Task: estimate the ML-r2SCAN+rVV10 result for ordered Al2.5Ga1.5Sn1.5Ge0.5Te4Se3 [#1] (remark: without LO-TO splitting).
Answer: highest phonon wavenumber at q = 0 (without LO–TO splitting) 378 cm⁻¹

Task: estimate the ML-r2SCAN result for sodium peroxide (Na2O2) [#136] (remark: without LO-TO splitting).
Answer: highest phonon wavenumber at q = 0 (without LO–TO splitting) 849 cm⁻¹

Q: What does ML-r2SCAN give for Ca3In2Ge3O12 [#230] (remark: without LO-TO splitting)?
A: The highest phonon wavenumber at q = 0 (without LO–TO splitting) is 814 cm⁻¹.

Task: estimate the ML-r2SCAN+U result for Ag2CuGeO4 [#12] (remark: without LO-TO splitting).
Answer: highest phonon wavenumber at q = 0 (without LO–TO splitting) 658 cm⁻¹

Task: estimate the ML-r2SCANh result for Zn4PS2I [I-42m] (remark: without LO-TO splitting).
Answer: highest phonon wavenumber at q = 0 (without LO–TO splitting) 392 cm⁻¹

Task: estimate the ML-r2SCAN result for CsAgF5 [Immm] (remark: without LO-TO splitting).
Answer: highest phonon wavenumber at q = 0 (without LO–TO splitting) 579 cm⁻¹

Q: What does ML-PBE0 give for ScZrAsO6 [#149] (remark: without LO-TO splitting)?
A: The highest phonon wavenumber at q = 0 (without LO–TO splitting) is 739 cm⁻¹.

Q: What does ML-r2SCAN give for Sc12AlB3O24 [#19] (remark: without LO-TO splitting)?
A: The highest phonon wavenumber at q = 0 (without LO–TO splitting) is 1184 cm⁻¹.

Q: What does ML-r2SCAN give for AuAl5Se8 [#5] (remark: without LO-TO splitting)?
A: The highest phonon wavenumber at q = 0 (without LO–TO splitting) is 404 cm⁻¹.

Task: estimate the ML-r2SCAN result for Mg3SO6 [#148] (remark: without LO-TO splitting).
Answer: highest phonon wavenumber at q = 0 (without LO–TO splitting) 924 cm⁻¹

Q: What does ML-r2SCAN give for Sb2WO6 [#162] (remark: without LO-TO splitting)?
A: The highest phonon wavenumber at q = 0 (without LO–TO splitting) is 808 cm⁻¹.

Task: estimate the ML-r2SCANh result for Cu2ZnSiSe3S [#8] (remark: without LO-TO splitting).
Answer: highest phonon wavenumber at q = 0 (without LO–TO splitting) 462 cm⁻¹

Q: What does ML-r2SCAN give for Na3Li2Pd5F15 [Pna21] (remark: without LO-TO splitting)?
A: The highest phonon wavenumber at q = 0 (without LO–TO splitting) is 565 cm⁻¹.

Q: What does ML-r2SCAN give for ThCr2Si2-type YIr2Si2 (remark: without LO-TO splitting)?
A: The highest phonon wavenumber at q = 0 (without LO–TO splitting) is 468 cm⁻¹.

Task: estimate the ML-r2SCAN result for K3BiO3S [#11] (remark: without LO-TO splitting).
Answer: highest phonon wavenumber at q = 0 (without LO–TO splitting) 663 cm⁻¹

Task: estimate the ML-HSE06 result for SrP(BO3)2 [#26] (remark: without LO-TO splitting).
Answer: highest phonon wavenumber at q = 0 (without LO–TO splitting) 1551 cm⁻¹

Q: What does ML-PBE0 give for Sr3Sc2O6 [R-3] (remark: without LO-TO splitting)?
A: The highest phonon wavenumber at q = 0 (without LO–TO splitting) is 648 cm⁻¹.

Task: estimate the ML-r2SCAN result for AgTeO4 [#14] (remark: without LO-TO splitting).
Answer: highest phonon wavenumber at q = 0 (without LO–TO splitting) 728 cm⁻¹

Task: estimate the ML-r2SCAN+rVV10 result for KTl2PaS4 [#2] (remark: without LO-TO splitting).
Answer: highest phonon wavenumber at q = 0 (without LO–TO splitting) 317 cm⁻¹

Task: estimate the ML-r2SCAN result for Gd3CdAlS7 [P63] (remark: without LO-TO splitting).
Answer: highest phonon wavenumber at q = 0 (without LO–TO splitting) 471 cm⁻¹

Task: estimate the ML-r2SCAN+U result for Rb2Pd3US6 [Fmmm] (remark: without LO-TO splitting).
Answer: highest phonon wavenumber at q = 0 (without LO–TO splitting) 355 cm⁻¹

Task: estimate the ML-r2SCAN+rVV10 result for Be2ZnS3 [#36] (remark: without LO-TO splitting).
Answer: highest phonon wavenumber at q = 0 (without LO–TO splitting) 599 cm⁻¹

Task: estimate the ML-HSEsol result for NaScMgAs2 [#164] (remark: without LO-TO splitting).
Answer: highest phonon wavenumber at q = 0 (without LO–TO splitting) 323 cm⁻¹

Task: estimate the ML-r2SCAN+U result for Ra2MoO4 [#62] (remark: without LO-TO splitting).
Answer: highest phonon wavenumber at q = 0 (without LO–TO splitting) 753 cm⁻¹

Task: estimate the ML-r2SCAN+rVV10 result for Hf4TeAt6Ru [#15] (remark: without LO-TO splitting).
Answer: highest phonon wavenumber at q = 0 (without LO–TO splitting) 228 cm⁻¹

Task: estimate the ML-r2SCAN result for Zr2Fe3Ge [#194] (remark: without LO-TO splitting).
Answer: highest phonon wavenumber at q = 0 (without LO–TO splitting) 306 cm⁻¹

Task: estimate the ML-PBEsol+U result for Sn5Np2O10 [#20] (remark: without LO-TO splitting).
Answer: highest phonon wavenumber at q = 0 (without LO–TO splitting) 683 cm⁻¹

Q: What does ML-r2SCAN+U give for MnPO4·H2O [#15] (remark: without LO-TO splitting)?
A: The highest phonon wavenumber at q = 0 (without LO–TO splitting) is 3250 cm⁻¹.

Q: What does ML-r2SCAN+rVV10 give for LiTl2CuSe4 [#82] (remark: without LO-TO splitting)?
A: The highest phonon wavenumber at q = 0 (without LO–TO splitting) is 346 cm⁻¹.

Q: What does ML-r2SCAN give for YPd2Ge2 [I4/mmm] (remark: without LO-TO splitting)?
A: The highest phonon wavenumber at q = 0 (without LO–TO splitting) is 259 cm⁻¹.

Task: estimate the ML-r2SCAN result for Li3Mg2SbO6 [#12] (remark: without LO-TO splitting).
Answer: highest phonon wavenumber at q = 0 (without LO–TO splitting) 665 cm⁻¹

Task: estimate the ML-HSE06 result for Ag3HfNbSi3O12 [#9] (remark: without LO-TO splitting).
Answer: highest phonon wavenumber at q = 0 (without LO–TO splitting) 1113 cm⁻¹